ML estimates for real and hypothetical materials (not simulated directly)

ML-r2SCAN with spin–orbit coupling run on C6H14In3N2O6 (P21212, orthorhombic) finished: r2SCAN gap with the coupling = 3.49 eV
ML-r2SCAN with spin–orbit coupling run on K4PtS (P4/mmm, tetragonal) finished: r2SCAN gap with the coupling = 1.26 eV
ML-r2SCAN with spin–orbit coupling run on KScAs2O7 (P-1, triclinic) finished: r2SCAN gap with the coupling = 4.62 eV
ML-r2SCAN with spin–orbit coupling run on HoGaO3 (I4/mcm, tetragonal) (remark: 4f levels left out) finished: r2SCAN gap with the coupling = 4.16 eV
ML-r2SCAN with spin–orbit coupling run on LiSnCoH6 (F-43m, cubic) finished: r2SCAN gap with the coupling = 0.86 eV
ML-r2SCAN with spin–orbit coupling run on C12H8SrI2N2 (C2/c, monoclinic) finished: r2SCAN gap with the coupling = 2.32 eV
ML-r2SCAN with spin–orbit coupling run on Sr8Bi5Br (I-4, tetragonal) finished: r2SCAN gap with the coupling = 0.51 eV
ML-r2SCAN with spin–orbit coupling run on Na6ZrP2O10 (Cmme, orthorhombic) finished: r2SCAN gap with the coupling = 4.61 eV
ML-r2SCAN with spin–orbit coupling run on Cs12Zn5GeSe12 (P1, triclinic) finished: r2SCAN gap with the coupling = 2.36 eV
ML-r2SCAN with spin–orbit coupling run on In4H4Ag2O4Se (P21/c, monoclinic) finished: r2SCAN gap with the coupling = 0.73 eV
ML-r2SCAN with spin–orbit coupling run on Ag2Mg3F8 (C2/m) finished: r2SCAN gap with the coupling = 2.77 eV
ML-r2SCAN with spin–orbit coupling run on Ba3ScP3 (C2/c, monoclinic) finished: r2SCAN gap with the coupling = 1.43 eV